Machine-learning estimates, not calculations

We ran ML-HSE06 on the Cu_Si-Pt_Si pair in diamond cubic Si in Fd-3m and found that its binding energy (Fermi level at the conduction band's bottom) is 1.29 eV. When Ta occupying one W site with Sn at a site normally held by W as its nearest neighbour in 2H-WS2 in P63/mmc is calculated with ML-HSE06, the binding energy associated with Sn_W(-1) + Ta_W(-1) → Sn_W–Ta_W(-2) is -0.54 eV. When a nearest-neighbor pair of a N interstitial and Ti on the Ga site in beta-Ga2O3 is calculated with ML-HSE06, the pair binding energy for a Fermi level at the host's own trapped hole's level is -1 eV. We ran estimated HSE06 on the B_Ga substitutional defect directly beside an extra O atom between lattice sites in zinc-blende GaSb in F-43m and found that its stabilization energy of the pair in B_Ga(0) + O_i(0) → B_Ga–O_i(0) is 0.38 eV. We ran ML-predicted HSE06 on a nearest-neighbor pair of zirconium substituting for indium and a Si_In substitution in zinc-blende InP in F-43m and found that its fixed-charge binding energy for Si_In(+1) + Zr_In(+1) → Si_In–Zr_In(+2) is -0.28 eV. When substitutional Ag on the Ge sublattice paired with a N_i interstitial in germanium is calculated with ML-estimated HSE06, the binding energy for all-neutral constituents is 1.27 eV. We ran ML-HSE06 on the Cu_C substitutional defect in the first coordination shell of an extra Na atom between lattice sites in cubic diamond (C) and found that its E_B (neutral) is 6.03 eV. We ran ML-HSE06 on the first-neighbour pair formed by an extra Cr atom between lattice sites and the Si_O substitutional defect in α-quartz SiO2 and found that its binding energy of the -2 complex is 1.92 eV. We ran ML-predicted HSE06 on the nearest-neighbour configuration of a single Sr atom replacing Hf and an extra Mn atom between lattice sites in monoclinic HfO2 and found that its pair binding energy for a Fermi level at the host's own trapped hole's level is -0.19 eV. When Mg replacing a Ga atom next to O in place of one P atom in zinc-blende GaP is calculated with ML-estimated HSE06, the binding energy of the -2 complex is 0.51 eV. When the K_Ga-Li_i complex in zinc-blende GaAs is calculated with ML-estimated HSE06, the binding energy for all-neutral constituents is 1.55 eV. We ran surrogate HSE06 on Ti substituting for In adjacent to one Al atom in place of a host Zn atom in crystalline InGaZnO4, with Ga and Zn ordered in rows and found that its complex binding energy with E_F at mid-gap is -0.26 eV.